Estimates for ideal, clean interfaces

According to ML-r2SCAN+rVV10, the lithium gallate (010) (β-NaFeO2 type)–copper(001) interface (remark: this method failed a lab check: a work of adhesion's change between two substrates) has a W_sep of 1.34 J m-2. According to ML-r2SCAN+rVV10, cubic thorium mononitride (110)/cubic TiW(110) [bcc (110)] has a W_sep of 3.12 J m-2. According to ML-r2SCAN+rVV10, I-42d MgGeAs2(110) on R-3m RbTmO2(10-11) has a W_sep of 0.74 J m-2. At the ML-r2SCAN+rVV10 level, orthorhombic zirconium pentatelluride (021)/bcc niobium(110) shows a W_sep of 2.15 J m-2. At the ML-r2SCAN+rVV10 level, the B-terminated ditungsten boride (001) (CuAl2 type)–cadmium(0001) interface (remark: this method has passed no lab check, and failed one on pairs that react) shows a W_sep of 1.73 J m-2. At the ML-r2SCAN+rVV10 level, hexagonal Ti3Se4(11-20)/tetragonal FeNi(100) shows a W_sep of 1.67 J m-2. At the ML-r2SCAN+rVV10 level, P63/mmc Co(0001) on Fm-3m HfB12(111) shows a W_sep of 5.59 J m-2. At the ML-r2SCAN+rVV10 level, the Mo-terminated trimolybdenum silicide (001) (A15 type)–calcium(001) interface (remark: this method has passed no lab check, and failed one on pairs that react) shows a W_sep of 2.08 J m-2. According to ML-r2SCAN+rVV10, cubic LaMg2(111)/hexagonal LaZn5(0001) has a W_sep of 2.42 J m-2. At the ML-r2SCAN+rVV10 level, tin selenide (010) (Cmcm)/orthorhombic PdP2O6(010) shows a W_sep of 0.52 J m-2. According to ML-r2SCAN+rVV10, cubic vanadium nitride (100)/orthorhombic Ir2Si(001) has a W_sep of 1.96 J m-2. At the ML-r2SCAN+rVV10 level, cubic YZn(100)/hexagonal niobium diselenide (0001) shows a W_sep of 2.88 J m-2. At the ML-r2SCAN+rVV10 level, Pm-3m Sc3InN(110) on P-3m1 SrMg2N2(0001) (remark: this method failed a lab check: work of separation) shows a W_sep of 1.55 J m-2. According to ML-r2SCAN+rVV10, cubic yttrium hexaboride (111)/rhombohedral iridium trifluoride (0001) (remark: this method failed a lab check: work of separation) has a W_sep of 3.02 J m-2. At the ML-r2SCAN+rVV10 level, orthorhombic scandium monosilicide (111)/cubic gallium nitride (110) (remark: this method failed a lab check: work of separation) shows a W_sep of 2.7 J m-2. At the ML-r2SCAN+rVV10 level, cubic iron rhodium (100)/tetragonal thallium indium diselenide (211) (remark: this method failed a lab check: work of separation) shows a W_sep of 2.33 J m-2. According to ML-r2SCAN+rVV10, tetragonal Nb5Te4(110)/β′-TaRu(101) has a W_sep of 2.14 J m-2. According to ML-r2SCAN+rVV10, Re(0001) on BaSO4(100) (baryte structure) (remark: this method failed a lab check: a work of adhesion's change between two substrates) has a W_sep of 0.67 J m-2. According to ML-r2SCAN+rVV10, cubic TiRu(100)/hexagonal tungsten diboride (10-12) has a W_sep of 5.19 J m-2. According to ML-r2SCAN+rVV10, hexagonal boron nitride (0001)/hexagonal gallium nitride (0001)B has a W_sep of 0.52 J m-2. At the ML-r2SCAN+rVV10 level, Pd(001) on PbO(001) (litharge structure) (remark: this method failed a lab check: a work of adhesion's change between two substrates) shows a W_sep of 1.36 J m-2. At the ML-r2SCAN+rVV10 level, tetragonal tungsten disilicide (001)/hexagonal tantalum disulfide (0001) shows a W_sep of 1.26 J m-2. According to ML-r2SCAN+rVV10, AlB2-type ThNi2(0001)/orthorhombic barium hydride (001) (remark: this method failed a lab check: work of separation) has a W_sep of 1.77 J m-2. According to ML-r2SCAN+rVV10, tetragonal molybdenum disilicide (001)/orthorhombic antimony trisulfide (100) (remark: this method failed a lab check: work of separation) has a W_sep of 1.16 J m-2.